Estimates for ideal, clean interfaces

ML-estimated r2SCAN+rVV10 gives a film of cubic PbS(111) on cubic PbSe(100) a work per unit area to separate the interface into two free surfaces of 0.3 J m-2.
ML-estimated r2SCAN+rVV10 gives P6/mmm HfB2(10-11) on Fm-3m LaP(100) (remark: this method failed a lab check: work of separation) a work per unit area to separate the interface into two free surfaces of 1.9 J m-2.
ML-estimated r2SCAN+rVV10 predicts that Pd(001) bonded to Al-terminated Nb<sub>2</sub>AlC(0001) (211 MAX type) (remark: this method has passed no lab check, and failed one on pairs that react) has a reversible work per unit area to separate the interface into two free surfaces of 5.2 J m-2.
ML-estimated r2SCAN+rVV10 predicts that I-42d CuAlS2(101) on F-43m SiGe(110) has a work per unit area to separate the interface into two free surfaces of 1.2 J m-2.